Surrogate-model predictions

Compound	Functional	Remark	Work of separation [J/m²]
Pd20Te7(01-12)/Pd(100) junction	estimated r2SCAN+rVV10	-	2.85
BaNbO3(100)/NbP(101) junction	estimated r2SCAN+rVV10	-	2.08
Fm-3m CoSi2(111) on Fm-3m HoS(100)	estimated r2SCAN+rVV10	-	1.7
Be(0001)/monoclinic MoO2(010) junction	estimated r2SCAN+rVV10	-	2.75
Fm-3m Ag(110) on P63/mmc InGaO3(11-20)	estimated r2SCAN+rVV10	this method failed a lab check: work of separation	1.21
LiTl(110)/CuBS2(103) junction	estimated r2SCAN+rVV10	this method failed a lab check: work of separation	0.96
NbSe2(0001)/Ag3Sn(001) junction	estimated r2SCAN+rVV10	-	0.86
Pd4Se(001)/Ca3VN3(100) junction	estimated r2SCAN+rVV10	this method failed a lab check: work of separation	2.02
Al-terminated Nb2AlC(0001) with a La(001) overlayer	estimated r2SCAN+rVV10	this method has passed no lab check, and failed one on pairs that react	2.29
F-43m ZnS(110) on Pm-3m Na3OCl(110)	estimated r2SCAN+rVV10	-	0.66
Ta(110) on TiO2(101) (rutile structure)	estimated r2SCAN+rVV10	this method failed a lab check: a work of adhesion's change between two substrates	2.84
CuAl(10-1)/PbClF(001) junction	estimated r2SCAN+rVV10	this method failed a lab check: work of separation	0.46
Fm-3m LaS(100) on Pm-3m SrHg(110)	estimated r2SCAN+rVV10	-	0.82
PdTe2(0001)/Hf(10-10) junction	estimated r2SCAN+rVV10	-	2.69
P63/mmc NiSb(10-10) on Pm-3m FeCo(110)	estimated r2SCAN+rVV10	-	2.27
Pnma CaSnO3(100) on Pnma PrScO3(100)	estimated r2SCAN+rVV10	-	3.16
LaS(100)/ScS(100) junction	estimated r2SCAN+rVV10	-	0.63
P4/mcc TaTe4(100) on Pnma SrCaSi(100)	estimated r2SCAN+rVV10	this method failed a lab check: work of separation	1.55
K2PtCl4(001)/Ba2ZrS4(001) junction	estimated r2SCAN+rVV10	-	0.25
NbSi2(0001) with a Pd(001) overlayer	estimated r2SCAN+rVV10	this method has passed no lab check, and failed one on pairs that react	4.45
PtCoO2(01−12) with a Ta(110) overlayer	estimated r2SCAN+rVV10	this method has passed no lab check, and failed one on pairs that react	4.24
IrP3(100)/TmOI(001) junction	estimated r2SCAN+rVV10	-	0.26
YNi2(111)/LaP(100) junction	estimated r2SCAN+rVV10	this method failed a lab check: work of separation	2.13
Nb(110)/SrAs(10-10) junction	estimated r2SCAN+rVV10	this method failed a lab check: work of separation	2.14
Nb2GaC(0001)/monoclinic MoO2(10-1) junction	estimated r2SCAN+rVV10	-	3.64
Ti5Si4(101)/HgCdTe2(100) [zincblende (110)] junction	estimated r2SCAN+rVV10	this method failed a lab check: work of separation	1.85
LaNi2(111)/BaMg2P2(0001) junction	estimated r2SCAN+rVV10	this method failed a lab check: work of separation	1.27
RbTbSe2(10-14)/As2Te3(001) junction	estimated r2SCAN+rVV10	-	0.34
MoO2(−101) with a Sr(001) overlayer	estimated r2SCAN+rVV10	this method has passed no lab check, and failed one on pairs that react	2.18
WC(11-20)/AcOCl(001) junction	estimated r2SCAN+rVV10	this method failed a lab check: work of separation	0.67
Pm-3m TiIr3(110) on Pnma Nb2C(011)	estimated r2SCAN+rVV10	-	4.18
IrGe4(0001)/ZnTe(110) junction	estimated r2SCAN+rVV10	this method failed a lab check: work of separation	0.8